Estimated by a model fitted to DFT

Q: What does surrogate r2SCAN+rVV10 give for cubic BaO(100) on orthorhombic KO(110)?
A: The work of separation is 0.42 J/m².

Q: What does surrogate r2SCAN+rVV10 give for tetragonal Pd4S(110) on tetragonal TaO2(100)?
A: The work of separation is 1.59 J/m².

Task: estimate the surrogate r2SCAN+rVV10 result for C15 PrPt2(100) on cubic Fe(110).
Answer: work of separation 3.61 J/m²

Task: estimate the surrogate r2SCAN+rVV10 result for B2 NdCd(100) on L12 VRh3(100).
Answer: work of separation 4.45 J/m²

Q: What does surrogate r2SCAN+rVV10 give for Pm-3m HfRu(100) on Pm-3m MgAu(110)?
A: The work of separation is 3.14 J/m².

Task: estimate the surrogate r2SCAN+rVV10 result for cubic Cs2TeBr6(100) on kesterite-type Cu2ZnSnS4(001).
Answer: work of separation 0.34 J/m²

Q: What does surrogate r2SCAN+rVV10 give for rhombohedral Pd20Te7(01-12) on cubic SrTl(110)?
A: The work of separation is 1.95 J/m².

Task: estimate the surrogate r2SCAN+rVV10 result for hexagonal MgB2(10-11) on rhombohedral double perovskite Ba2BiSbO6(11-20) (remark: this method failed a lab check: work of separation).
Answer: work of separation 2.5 J/m²

Task: estimate the surrogate r2SCAN+rVV10 result for α-W(110) on cubic ZrRh3(110).
Answer: work of separation 5.36 J/m²

Q: What does surrogate r2SCAN+rVV10 give for yellow TlI(010) on trigonal SrSb2O6(11-20)?
A: The work of separation is 0.54 J/m².

Task: estimate the surrogate r2SCAN+rVV10 result for I-4 ZnIn2Se4(100) on P-4m2 InGaP2(001) [zincblende (100)].
Answer: work of separation 0.98 J/m²

Q: What does surrogate r2SCAN+rVV10 give for face-centered cubic Pd(111) on cubic GaAs(111)B (remark: this method failed a lab check: work of separation)?
A: The work of separation is 2.68 J/m².

Task: estimate the surrogate r2SCAN+rVV10 result for Pt(001) on a SnO2(101) substrate (remark: this method failed a lab check: a work of adhesion's change between two substrates).
Answer: work of separation 2.06 J/m²

Q: What does surrogate r2SCAN+rVV10 give for body-centered cubic Ra(110) on CaF2-type NiSi2(111)?
A: The work of separation is 1.59 J/m².

Q: What does surrogate r2SCAN+rVV10 give for cubic LaSn3(110) on orthorhombic InI(010) (remark: this method failed a lab check: work of separation)?
A: The work of separation is 0.64 J/m².

Task: estimate the surrogate r2SCAN+rVV10 result for cubic ZrN(100) on tetragonal Na2HgO2(001) (remark: this method failed a lab check: work of separation).
Answer: work of separation 2.89 J/m²